Q: What does ML-RPBE give for the (110) surface of MnCd6Ti5 [Cmmm]?
A: The adsorption energy of S by RPBE is -2.55 eV.